ML-r2SCAN+rVV10 predicts that Ca1 I1 P1 Zn1 (space group R-3m, #166) has a m_h of 0.8 m_e. ML-r2SCAN+rVV10 with HSE06 band edges gives a Ti6O(0001) contact to NaInS2(10-14) (remark: this method failed a lab check) a Schottky barrier height for electrons of 0.1 eV. ML-hybrid DFT (HSE06) predicts that the (100) face of Ac2 Ca1 O4 (space group Pnma, #62) (from the bulk band edges) has an ionization potential of 4.8 eV. ML-r2SCAN+rVV10 with HSE06 band edges predicts that an Al dopant on a Ge site in Ge1 In2 Se1 (space group I-42d, #122) (remark: further charges may be stable) has a trap level E_t − E_v (0/−) of 0.0 eV. ML-r2SCAN+rVV10 predicts that Ca3 Co1 Zn1 (space group C2/m, #12) has an E_f of 0.0 eV atom⁻¹. ML-r2SCAN+rVV10 predicts that amorphous Ge96Cu4 oxide (remark: a learned potential made the glass) has a Young's modulus (Y) of 43 GPa. ML-hybrid DFT (HSE06) predicts that Ca1 Mn1 P2 Ru1 (space group I-4m2, #119) has a predicted bandgap of 0.0 eV. ML-HSE06 + SOC gives the AlxGa1−xAs (x = 0.625)/Al0.4375Ga0.5625As0.375P0.625 heterojunction, (001) orientation, at the in-plane lattice constant of GaAs (remark: this method failed a lab check) a valence band offset (first layer relative to the second layer) of 0.1 eV.